Machine-learning estimates for real and hypothetical materials (not simulated directly).

Ta(110) on OsB2(210) (ruthenium diboride structure) | ML-r2SCAN+rVV10 (remark: this method failed a lab check) | work of adhesion Wad (at most 2γ_metal) 4.79 J/m^2
palladium monosilicide (011)/titanium nitride (001) interface | ML-r2SCAN+rVV10 (remark: this method failed a lab check) | work of adhesion Wad (at most 2γ_metal) 1.58 J/m^2
Na(110) on Al2O3(100) (β-gallia structure) | ML-r2SCAN+rVV10 (remark: this method failed a lab check) | work of adhesion Wad (at most 2γ_metal) 0.321 J/m^2
Cu(111) on Ti-ended Ti2AlC(0001) (211 MAX structure) | ML-r2SCAN+rVV10 (remark: this method failed a lab check) | work of adhesion Wad (at most 2γ_metal) 3.73 J/m^2
Sr(001) on NaF(110) (rock salt structure) | ML-r2SCAN+rVV10 (remark: this method failed a lab check) | work of adhesion Wad (at most 2γ_metal) 0.53 J/m^2
Pb(111) on Al-ended Nb2AlC(0001) (211 MAX structure) | ML-r2SCAN+rVV10 (remark: this method failed a lab check) | work of adhesion Wad (at most 2γ_metal) 0.93 J/m^2
Y(0001) on ZrO2-ended BaZrO3(001) (cubic perovskite structure) | ML-r2SCAN+rVV10 (remark: this method failed a lab check) | work of adhesion Wad (at most 2γ_metal) 1.85 J/m^2
B-terminated niobium diboride (0001)/silver(001) interface | ML-r2SCAN+rVV10 (remark: this method failed a lab check) | work of adhesion Wad (at most 2γ_metal) 2.37 J/m^2
Pb-terminated lead titanate (100)/zinc(0001) interface | ML-r2SCAN+rVV10 (remark: this method failed a lab check) | work of adhesion Wad (at most 2γ_metal) 0.57 J/m^2
Ce(111) on YF3(001) (β-YF3 structure) | ML-r2SCAN+rVV10 (remark: this method failed a lab check) | work of adhesion Wad (at most 2γ_metal) 0.97 J/m^2
Rh(111) on ZrSiO4(100) (zircon structure) | ML-r2SCAN+rVV10 (remark: this method failed a lab check) | work of adhesion Wad (at most 2γ_metal) 1.09 J/m^2
Sn(100) on MoO3(100) (molybdite structure) | ML-r2SCAN+rVV10 (remark: this method failed a lab check) | work of adhesion Wad (at most 2γ_metal) 0.56 J/m^2